{"compound": "Sn2PdO3", "space_group": "Immm", "method": "ML-G0W0 with spin-orbit coupling", "predicted energy band gap [eV]": 0.63}
{"compound": "CaMgZn4Al4Ge4", "space_group": "P3m1", "method": "ML-DFT (r2SCAN)", "electron-phonon resistivity at 300 K [μΩ-cm]": 20.0}
{"compound": "Fe-Pt-Al compound Fe2Pt3Al", "space_group": "C2/m", "method": "ML-DFT (r2SCAN)", "predicted energy band gap [eV]": 0.00}
{"compound": "arsenic-tellurium-selenium glass (50 at.% As, 8 at.% Te and 42 at.% Se)", "method": "ML-r2SCAN+D3", "remark": "a learned potential made the glass", "predicted band gap excluding tail states [eV]": 1.50}